ML estimates for possibly hypothetical materials.

compound; space group; method; lowest principal unscreened plasma frequency [eV]
Hf₃Pd; Immm, no. 71; ML-r2SCAN; 3.23
Y₂TiC₂; C2/c, no. 15; ML-r2SCAN; 1.96